Q: What does ML-r2SCAN meta-GGA give for the (101) facet of tetragonal ordered Hg0.5Zn0.5Se in I-42d, #122?
A: The specific surface energy is 0.35 J/m^2.

Q: What does ML-r2SCAN meta-GGA give for the (0001) facet of trigonal Ga2AlN3 in P3m1, #156?
A: The specific surface energy is 2.51 J/m^2.

Task: estimate the ML-r2SCAN meta-GGA result for the (110) surface of Pd5CdSe in P4/mmm.
Answer: specific surface energy 1.19 J/m^2

Task: estimate the ML-r²SCAN+rVV10 result for the (0001) facet of trigonal SrCd2Sb2 in P-3m1, #164.
Answer: specific surface energy 0.51 J/m^2

Task: estimate the ML-r2SCAN meta-GGA result for the (103) surface of NdAs2Ge2 in I4/mmm.
Answer: specific surface energy 0.44 J/m^2

Task: estimate the ML-r2SCAN meta-GGA result for the (110) surface of LiScF4 in I41/a.
Answer: specific surface energy 0.57 J/m^2

Task: estimate the ML-r2SCAN meta-GGA result for the (001) surface of VZn3B4Rh3 in I4mm.
Answer: specific surface energy 1.15 J/m^2

Task: estimate the ML-r2SCAN meta-GGA result for the (110) surface of Y5Ge4N10 in C2/m.
Answer: specific surface energy 1.34 J/m^2

Task: estimate the ML-r2SCAN meta-GGA result for the (010) facet of monoclinic GeMo3Pt3C3 in Cm, #8.
Answer: specific surface energy 2.17 J/m^2

Task: estimate the ML-r2SCAN meta-GGA result for the (201) facet of orthorhombic KSc2Si2S2 in Cmcm, #63.
Answer: specific surface energy 0.51 J/m^2

Q: What does ML-r2SCAN meta-GGA give for the (110) surface of LiAg3Os4 in P4/mmm?
A: The specific surface energy is 1.46 J/m^2.

Q: What does ML-DFT (PBEsol) give for the (10-10) facet of trigonal CaMg8Tc(CN2)10 in P-3m1, #164?
A: The specific surface energy is 0.72 J/m^2.

Q: What does ML-r²SCAN+rVV10 give for the (230) surface of Mg4Se3S in Pmn21?
A: The specific surface energy is 0.61 J/m^2.

Task: estimate the ML-r2SCAN meta-GGA result for the (100) facet of monoclinic Ca2Bi2O5 in P21/m, #11.
Answer: specific surface energy 0.25 J/m^2

Task: estimate the ML-r2SCAN meta-GGA result for the (100) facet of tetragonal CaSeO4 in I41/amd, #141.
Answer: specific surface energy 0.39 J/m^2

Q: What does ML-DFT (PBEsol) give for the (221) surface of PuAs in Pm-3m?
A: The specific surface energy is 1.03 J/m^2.

Task: estimate the ML-r2SCAN meta-GGA result for the (10-11) surface of Lu2Ta3Ru in P63/mmc.
Answer: specific surface energy 2.06 J/m^2

Q: What does ML-r2SCAN meta-GGA give for the (20-21) facet of hexagonal TaB2 in P6/mmm, #191?
A: The specific surface energy is 1.89 J/m^2.

Q: What does ML-r2SCAN meta-GGA give for the (310) surface of NiY2Se4 in Fd-3m?
A: The specific surface energy is 0.57 J/m^2.

Task: estimate the ML-r²SCAN+rVV10 result for the (231) surface of Ru4Pt in I4/m.
Answer: specific surface energy 3.24 J/m^2

Task: estimate the ML-r2SCAN meta-GGA result for the (111) facet of tetragonal LiBa2InH4O2 in I4/mmm, #139.
Answer: specific surface energy 0.48 J/m^2

Q: What does ML-r²SCAN+rVV10 give for the (113) surface of CsCuSe2 in P4/nmm?
A: The specific surface energy is 0.30 J/m^2.

Q: What does ML-r2SCAN meta-GGA give for the (11-1) facet of monoclinic In4Ni8Ru4CN3 in Cm, #8?
A: The specific surface energy is 1.51 J/m^2.

Task: estimate the ML-r²SCAN+rVV10 result for the (010) facet of triclinic C18H17F3N2 in P-1, #2.
Answer: specific surface energy 0.09 J/m^2